Output of a DFT surrogate for materials that may not exist

With ML-r²SCAN+U and HSE06, we obtain for monoclinic K4Fe2O5 (#4) an electronic permittivity of 2.99.